Estimated by a model fitted to DFT

| formula | method | remark | result |
|---|---|---|---|
| MgTiO3(01-12) [R-3] with a WO3(001) [P4/nmm] overlayer | ML-predicted r²SCAN+rVV10 | - | separation work 0.77 J m⁻² |
| Ba2PCl(10-14) [R-3m] with a TaAs(103) [I4_1md] overlayer | ML-predicted r²SCAN+rVV10 | this method failed a lab check: work of separation | separation work 0.83 J m⁻² |
| MoSe2(0001) [P6_3/mmc] with a NiS(02-21) [R3m] overlayer | ML-predicted r²SCAN+rVV10 | this method failed a lab check: work of separation | separation work 0.35 J m⁻² |
| P63/mmc Hf(10-11) on R-3 SbI3(0001) | ML-predicted r²SCAN+rVV10 | this method failed a lab check: work of separation | separation work 1.73 J m⁻² |
| Be(0001) on SiC(10−10) (4H structure) | ML-predicted r²SCAN+rVV10 | this method failed its lab check | ideal work of separation (W_sep) 2.69 J m⁻² |
| P4/nmm ThOSe(001) on I-42d ZnSiAs2(100) | ML-predicted r²SCAN+rVV10 | - | separation work 0.4 J m⁻² |
| Bi2MoO6(100) [Pca2_1] with a CuS2(110) [Pa-3] overlayer | ML-predicted r²SCAN+rVV10 | this method failed a lab check: work of separation | separation work 0.42 J m⁻² |
| LaPt2(110) [Fd-3m] with a Nb(110) [Im-3m] overlayer | ML-predicted r²SCAN+rVV10 | - | separation work 3.61 J m⁻² |